Estimates, from a fitted model

# ML-estimated lattice constant a [angstroms]; ML-estimated energy of formation [eV/atom]
Co0.621Ni1.449Ag0.92S4 (No. 227) = 9.96 -0.40
Nd3Mg0.475Zn0.025SiS7 (No. 173) = 10.38 -1.9
MoCs2I6 (No. 225) = 11.03 -1.0
GaLiSiS4 (No. 146) = 6.025 -1.1
YCo0.72Cu3.28B (P6/mmm) = 5.498 -0.25
ReRuTi (No. 189) = 4.326 -0.39
I2CPb2O3 (P4/mbm) = 7.50 -1.1
Ca3P2 (No. 206) = 9.32 -1.3
Ga3Sn2S2 (R-3m) = 4.333 -0.47
NaCl0.97Br0.03 (No. 225) = 5.882 -2.1
GeO3 (Pm-3m) = 4.205 -1.0
RhY8Sb3 (No. 186) = 9.78 -0.9
RhLi3 (No. 225) = 5.349 -0.10
Fe4.71Ni4.29O8 (No. 225) = 4.222 -1.3
GdRh0.99Co0.01 (Pm-3m) = 3.529 -0.75
La2Hf1.5Zr0.5O7 (No. 227) = 11.01 -3.9
Rb2CdMg4N4 (R-3c) = 5.489 -0.53
MgCs2F4 (No. 139) = 4.602 -3.4
TbNi2B2O (I4/mmm) = 4.589 -1.2
Mn0.27Fe0.73MgGe (No. 194) = 4.876 -0.24
V2Ir (Fm-3m) = 5.388 -0.38
Al2LiSi (No. 225) = 6.45 -0.19
PtGd2SrO5 (No. 127) = 6.86 -3.0
Rh2Zr (No. 227) = 7.20 -0.67